## glassy Sb32Te26Se42 (at.%)
ML-r2SCAN with HSE06's shift results
remark: a learned potential made the glass; this method failed a lab check
predicted band gap energy by the Tauc method: 0.92 eV

## SrMg7Mn5Ti3O22 [P1]
ML-r2SCAN+U results
formation energy from the elements: -2.76 eV per atom

## glassy Ge8As10Te82 (at.%)
ML-r2SCAN with HSE06's shift results
remark: a learned potential made the glass; this method failed a lab check
predicted band gap energy by the Tauc method: 0.58 eV

## TlAsO4 [I4_1/a]
ML-HSE06 hybrid DFT results
clamped-ion dielectric permittivity ε(∞): 4.32

## NdMn2In2 [I4/mmm], (001) surface
ML-r2SCAN meta-GGA results
surface energy σ: 1.23 J m⁻²

## Sb3Ru–zirconia interface
ML-r2SCAN meta-GGA results
remark: a learned potential made the glass; this method failed a lab check
eWF: 4.69 eV

## BL SrCl2
ML-r2SCAN+rVV10 results
remark: this method failed a lab check
interfacial work of separation: 0.266 J m⁻²

## BaCa2 [C2/m]
ML-r2SCAN meta-GGA results
rigidity modulus: 6.8 GPa

## amorphous Si92Ge4Ba4 oxide
ML-r2SCAN+rVV10 results
remark: a learned potential made the glass
formation energy E_f: -2.94 eV per atom

## Li2W2O7 [Ima2]
ML-DD-r2SCANH with spin-orbit coupling results
predicted energy gap: 4.81 eV

## ZnSeS4 [Pnma], (001)-oriented surface
ML-r2SCAN+U+rVV10 results
IP: 5.87 eV

## a-SiO2/(C,Ge)Ox/a-HfO2 (C:Ge = 50:50 in the interlayer)
ML-r2SCAN meta-GGA results
remark: a learned potential made the glass; this method failed a lab check; the HfO2 is largely crystalline
gate threshold voltage shift: -0.340 V

## fcc Al, Mn at infinite dilution
ML-r2SCAN meta-GGA results
enthalpy of solution from the pure element: -0.61 eV

## glassy Si8As15S77 (at.%)
an ML model of a learned potential results
mass density (ρ): 2.22 g/cc

## CaSn2As2 [R-3m], neutral As vacancy defect (VAs), As-rich
ML-r2SCAN+rVV10 results
formation enthalpy: 2.48 eV

## Zn(0001) on Y2SiO5(001) (X2 oxyorthosilicate structure)
ML-r2SCAN+rVV10 results
remark: this method failed a lab check
ideal work of separation (W_sep): 0.79 J m⁻²

## YMgCoAl [Cmc2_1]
ML-r2SCAN meta-GGA results
predicted energy gap: 0.00 eV

## largely disordered Ni3Hf–zirconia interface
ML-r2SCAN meta-GGA results
remark: a learned potential made the glass
work per unit area to separate the interface without relaxation: 3.79 J m⁻²

## glassy ZnO–SnO2–In2O3–Ga2O3 (52.1 mol% ZnO, 29.6 mol% SnO2, 14.2 mol% In2O3, 4.1 mol% Ga2O3)
ML-r2SCAN meta-GGA results
remark: a learned potential made the glass
dielectric constant κ (static): 14.7

## PrNi5B2 [P4/mmm]
ML-r2SCAN meta-GGA results
rigidity modulus: 67 GPa

## CuBa2ReO6 [P2_1], (001)-oriented surface
ML-r2SCAN meta-GGA results
surface energy σ: 0.58 J m⁻²

## ZnIn2Se4 [I-4]
ML-r2SCAN meta-GGA results
incompressibility: 35.3 GPa

## PdCoO2(0001) (R-3m)/magnesium heptaboride (011) (Imma)
ML-r2SCAN+rVV10 results
remark: this method failed a lab check
separation work: 4.62 J m⁻²

## Al2Ge2O7(100) (C2/c)/strontium titanate (110) (Pm-3m) heterointerface
ML-r2SCAN+rVV10 with HSE06 band edges results
VBM of the film relative to the substrate: -0.59 eV